crystal	symmetry	case	theory	remark	result
amorphous Zr0.1Hf0.9O2/Ge	-	-	ML-r²SCAN with hybrid band edges	a learned potential made the glass; this method failed a lab check	conduction-band offset ΔEc (insulator relative to the semiconductor) 2.63 eV
MnScTiO5	#9	-	ML-r²SCAN+U	-	estimated band gap Eg 1.47 eV
ScGe(111)/Ba3Nb2O8(0001) interface	-	-	ML-r²SCAN+rVV10 with HSE06 band edges	this method failed a lab check	barrier height ΦBn 1.65 eV
Ba6Ta2TiSi12Sn3O43	#2	-	ML-vdW-DF-cx	-	estimated band gap Eg 3.45 eV
Ca2La3N4	#12	-	ML-r2SCAN meta-GGA	-	bare plasma frequency ωpl 1.43 eV
NbPd3	#139	interchange of one Pd atom and one Nb atom, charge: 0	ML-r2SCAN meta-GGA	-	ΔE for site exchange of a nearby atom pair 1.64 eV
AgCuInGaTe4	#82	tin replacing indium	ML-HSE06 hybrid DFT	further charges may be stable	(+/0) defect level above the top of the valence band 0.73 eV
Ca4Ni3Zn	#25	-	ML-r2SCAN meta-GGA	-	estimated band gap Eg 0.00 eV
ScMgIn2 (111)	#123	-	ML-RPBE	-	E_ads(N) from RPBE -0.85 eV
Nd2AgSr3	#69	neutral strontium monovacancy, Sr-rich	ML-r2SCAN meta-GGA	-	energy of formation 1.18 eV
CrIr2O7 (10-2)	#15	-	ML-r2SCAN meta-GGA	-	work function φ 6.40 eV
TmCoC	#131	-	ML-r2SCAN meta-GGA	-	αV/3 at room temperature 5.4 ×10⁻⁶ K⁻¹
Na3Hf3Zn2OsO12	#12	-	ML-r²SCANh	-	high-frequency dielectric constant 3.85
ScPtGa4	#63	interchange of one Pt atom and one Ga atom, charge: 0	ML-r2SCAN meta-GGA	-	ΔE for site exchange of a nearby atom pair 1.01 eV
Si35Sb10Te55 glass	-	-	ML-r2SCAN meta-GGA	a learned potential made the glass	εs 13.5
Sb2Te	Cmcm	-	ML-r2SCAN meta-GGA	-	modulus of rigidity (G) 16.0 GPa
InAs0.75P0.25/In0.375Ga0.625As on Zn0.375Cd0.625Se(001)	-	-	ML-HSE06 with spin–orbit coupling	this method failed a lab check	CBM of the second layer relative to the first layer 0.05 eV
BaPb(BO3)2	#148	-	ML-r2SCAN meta-GGA	-	estimated band gap Eg 2.54 eV
Tl10Ga3Sn2Bi3S16	#2	-	ML-r²SCAN+rVV10	-	conduction-band effective mass 0.47 m_0
(P2O5)0.69(B2O3)0.31 glass	-	-	ML-r²SCAN+rVV10	a learned potential made the glass	tensile modulus 51.6 GPa
Rh(001) on a LaOBr(001) (matlockite structure) substrate	-	-	ML-r²SCAN+rVV10 with HSE06 band edges	-	barrier height ΦBn 1.69 eV
monolayer WSSe (Se side down)/HfSiS interface	-	-	ML-r²SCAN+rVV10	-	work per unit area to rigidly separate the interface 0.30 J/m²
La8WIrAu2	#10	-	ML-r2SCAN meta-GGA	-	estimated band gap Eg 0.00 eV
SrMg3Hg2	P6/mmm	-	ML-r2SCAN meta-GGA	-	modulus of rigidity (G) 21.6 GPa
MoRhNi6	#123	-	ML-r2SCAN meta-GGA	-	bare plasma frequency ωpl 3.25 eV
Ta in Ni at 400 K	-	-	ML-r2SCAN meta-GGA	-	grain-boundary segregation free energy ΔG_seg -0.52 eV
BaWO3(SeO3)	P21/c	-	ML-r²SCANh	-	estimated band gap Eg 4.77 eV
ZrAsN	Cmcm	-	ML-r2SCAN meta-GGA	-	compression modulus 116 GPa
CsYSe2	#9	-	ML-r²SCAN+rVV10	-	E_f -1.99 eV/atom
LiHgInS3 (010)	#8	-	ML-r²SCAN+rVV10	-	E_vac − E_VBM 6.33 eV
BaTc2O8	C2/m	-	ML-r2SCAN meta-GGA	-	hole effective mass 4.9 m_0
indium β-alumina (InAl11O17)	-	oxygen monovacancy	ML-DD-RSH-CAM	further charges may be stable	(0/-) defect level above the top of the valence band 5.24 eV